{"compound": "rhombohedral Ta₄Al₂GaCuTe₃Se₈", "space_group": "R3m, No. 160", "method": "ML-r²SCAN", "mean-field ordering temperature [K]": 95}
{"compound": "rhombohedral LiSn₂P₂", "space_group": "R-3m, No. 166", "method": "ML-vdW-DF3-opt2", "magnetic moment per atom [μB per atom]": 0.00}